ML estimates for possibly hypothetical materials.

[ML-DFT-HSE06] non-crystalline Al0.47Si0.38Sr0.15O0.893N0.481 (remark: a learned potential made the glass): predicted gap with tail states = 4.14 eV
[ML-DFT-HSE06] non-crystalline Te0.65Al0.22La0.13O0.913N0.608 (remark: a learned potential made the glass): predicted gap with tail states = 2.78 eV
[ML-DFT-r2SCAN] non-crystalline 52.1SrO·43.8SiO2·4.2Ta2O5 (remark: a learned potential made the glass): predicted gap with tail states = 4.21 eV
[ML-DFT-HSE06] non-crystalline Ta0.37La0.37Si0.26ON0.667 (remark: a learned potential made the glass): predicted gap with tail states = 3.66 eV
[ML-DFT-HSE06] non-crystalline As5Te82Se13 (remark: a learned potential made the glass): predicted gap without tail states = 1.17 eV
[ML-DFT-HSE06] non-crystalline Ge20Si18Se62 (remark: a learned potential made the glass): predicted gap without tail states = 2.47 eV
[ML-DFT-HSE06] amorphous Si57La43 oxide (remark: a learned potential made the glass): predicted gap with tail states = 5.78 eV
[ML-DFT-r2SCAN] non-crystalline Al0.51Si0.49O1.617N0.085 (remark: a learned potential made the glass): predicted gap with tail states = 4.00 eV
[ML-r²SCAN+D3] amorphous Si16S84 (remark: a learned potential made the glass): predicted gap without tail states = 2.70 eV
[ML-DFT-HSE06] non-crystalline Ge8As14Te18Se60 (remark: a learned potential made the glass): predicted gap without tail states = 1.92 eV
[ML-DFT-HSE06] non-crystalline 71.8SiO2·21.2Al2O3·7.1Y2O3 (remark: a learned potential made the glass): predicted gap with tail states = 5.78 eV
[ML-DFT-HSE06] non-crystalline Si0.38Sr0.34Sc0.28O0.824N0.464 (remark: a learned potential made the glass): predicted gap with tail states = 3.74 eV
[ML-DFT-HSE06] amorphous La55Si45 oxide (remark: a learned potential made the glass): predicted gap with tail states = 5.63 eV
[ML-DFT-r2SCAN] non-crystalline Sc0.55Si0.29Ti0.16O1.298N0.285 (remark: a learned potential made the glass): predicted gap with tail states = 2.67 eV
[ML-r²SCAN+D3] amorphous As22Sb22Si11S45 (remark: a learned potential made the glass): predicted gap without tail states = 1.70 eV
[ML-r²SCAN+D3] non-crystalline Ge23Si26Se51 (remark: a learned potential made the glass): predicted gap without tail states = 1.82 eV